Estimates, from a fitted model

Columns: ML-estimated high-frequency dielectric constant; ML-estimated bandgap [eV]; ML-estimated melting point [K]
Ag₃VS₄ | 5.9 1.3 1043
KNa₂H₄F₇ | 1.7 10.2 476
Li5Er3Fe4O13 | 4.4 2.0 1599
Rb₂BeIn₂TeS₄ | 4.6 2.7 1110
P4/mmm Tl0.23Ag0.77Cu4S3 | 10 1.2 1051
ZnCr2Ag4S6 | 9 1.1 1179
Pnna BaK₆O₄ | 3.1 3.0 1079
Fe2Ru2O7 | 11 0.78 1571
NdSnO₃ | 4.9 2.8 1770
GeC (germanium carbide) | 7.3 2.6 2030
Cmcm BaN4Ta2 | 9 1.4 1967
NbGeHO₅ | 3.9 3.9 1196
Ru₃(BiO₃)₄ | 12 0.20 1438
BaHg2P2 | 12 0.8 1041
MoF2 | 2.9 3.6 1063
RbNaW₃S₇ | 7.8 0.9 1369